Machine-learning estimates, not calculations

Task: estimate the ML-estimated HSE06 result for a single Be atom replacing Hf as a nearest neighbour of substitutional Re on the Hf site in monoclinic HfO2 (remark: shallow levels aren't counted).
Answer: ε(-3/-4) above the valence band maximum 5.55 eV

Q: What does estimated HSE06 give for interstitial Li next to interstitial Ni in monoclinic ZrO2 (remark: shallow levels aren't counted)?
A: The thermodynamic charge transition level (+4/+3) from the valence band is 0.63 eV.

Task: estimate the ML-predicted HSE06 result for an extra F atom between lattice sites immediately neighbouring Te at a site normally held by O in alpha-Al2O3 (remark: shallow levels aren't counted).
Answer: +2/+1 ionization level above the VBM 1.52 eV

Task: estimate the surrogate HSE06 result for the 1NN complex of one Fe atom in an interstitial position with an extra Cl atom between lattice sites in zinc-blende GaSb (remark: shallow levels aren't counted).
Answer: transition level above valence band (0/-1) 0.5 eV

Q: What does ML-HSE06 give for C at a site normally held by W next to one Ni atom in an interstitial position in 2H-WS2 (P63/mmc) (remark: shallow levels aren't counted)?
A: The (-1/-2) level measured from the valence band maximum is 1.47 eV.

Task: estimate the estimated HSE06 result for Sn on the Ga site beside Cl in place of one N atom in wurtzite GaN (P63mc) (remark: shallow levels aren't counted).
Answer: transition level above valence band (+3/+1) 2.13 eV

Task: estimate the surrogate HSE06 result for the F_C substitutional defect immediately neighbouring F occupying one C site in 4H-SiC (remark: shallow levels aren't counted).
Answer: ε(+2/0) above the valence band maximum 2.15 eV

Task: estimate the ML-predicted HSE06 result for the C_i-Li_i pair in α-quartz SiO2 (P3221) (remark: shallow levels aren't counted).
Answer: E(+2/+1) − E_VBM 2.22 eV

Task: estimate the estimated HSE06 result for an interstitial Cu atom in the first coordination shell of the N_i defect in diamond cubic Si (Fd-3m) (remark: shallow levels aren't counted).
Answer: +1/0 charge-state transition energy above the VBM 0.14 eV

Task: estimate the ML-predicted HSE06 result for a complex of B substituting for Hf and the O vacancy in Hf0.5Zr0.5O2 in hafnia's polar orthorhombic form, with Hf and Zr in alternate (001) planes (remark: shallow levels aren't counted).
Answer: +1/-1 level, VBM-referenced 4.33 eV

Q: What does surrogate HSE06 give for interstitial Li next to interstitial N in sinoite (Si2N2O) (remark: shallow levels aren't counted)?
A: The -1/-2 ionization level above the VBM is 4.06 eV.

Q: What does surrogate HSE06 give for the nearest-neighbour configuration of the B_Ga substitutional defect and a single Cl atom replacing P in zinc-blende GaP (F-43m) (remark: shallow levels aren't counted)?
A: The (+1/0) level measured from the valence band maximum is 1.47 eV.

Task: estimate the ML-HSE06 result for As at a Ge site paired with F in place of one Ge atom in germanium (remark: shallow levels aren't counted).
Answer: +2/+1 ionization level above the VBM 0.19 eV

Q: What does estimated HSE06 give for Na on Hf's site next to Y on Hf's site in hafnon, HfSiO4 (remark: shallow levels aren't counted)?
A: The transition level for -1/-2 relative to the VBM is 1.1 eV.

Task: estimate the estimated HSE06 result for an interstitial Li atom adjacent to a single N atom replacing O in hexagonal La2O3 (remark: shallow levels aren't counted).
Answer: +5/+3 level, VBM-referenced 1.64 eV

Q: What does ML-predicted HSE06 give for substitutional Sn on the C sublattice paired with an extra, interstitial O atom in diamond (remark: shallow levels aren't counted)?
A: The +1/0 level, VBM-referenced is 0.49 eV.

Task: estimate the ML-estimated HSE06 result for the nearest-neighbour pair of the N_i defect and the Zr_Ga substitutional defect in β-Ga2O3 (remark: shallow levels aren't counted).
Answer: E(+3/+2) − E_VBM 0.76 eV

Q: What does estimated HSE06 give for a nearest-neighbor pair of W in place of one In atom and Sn replacing an In atom in zinc-blende InP (F-43m) (remark: shallow levels aren't counted)?
A: The location of ε(+4/+3) above the valence band edge is 0.04 eV.

Q: What does estimated HSE06 give for the nearest-neighbour pair of a vacancy on the Sc sublattice and the Sn-on-Sc substitution in cubic Sc2O3 (remark: shallow levels aren't counted)?
A: The +2/+1 thermodynamic level (from VBM) is 0.65 eV.

Q: What does ML-HSE06 give for N on S's site next to Si on Mo's site in 2H-MoS2 (P63/mmc) (remark: shallow levels aren't counted)?
A: The (0/-1) level measured from the valence band maximum is 0.21 eV.

Q: What does ML-estimated HSE06 give for a vanadium interstitial complexed with an O vacancy in rutile GeO<sub>2</sub> (P4<sub>2</sub>/mnm) (remark: shallow levels aren't counted)?
A: The transition level above valence band (+1/0) is 3.42 eV.

Task: estimate the ML-HSE result for a defect pair of vanadium in an interstitial position and substitutional chlorine on the oxygen site in anatase (titanium dioxide) (remark: shallow levels aren't counted).
Answer: (+2/+1) charge transition level above the VBM 3.3 eV

Task: estimate the ML-estimated HSE06 result for iron on the beryllium site next to substitutional rhenium on the beryllium sublattice in bromellite (BeO) (remark: shallow levels aren't counted).
Answer: transition level above valence band (+3/+2) 2.06 eV

Task: estimate the surrogate HSE06 result for N on the O sublattice in the first coordination shell of interstitial Mn in bixbyite In2O3 (remark: shallow levels aren't counted).
Answer: +3/+2 level relative to the VBM 1.09 eV